tetragonal FeCoNiCuO4 (space group P4/nmm, #129), Fe/Ni site exchange, charge: 0 by ML-r2SCAN+U -> energy to exchange two nearby atoms 0.2 eV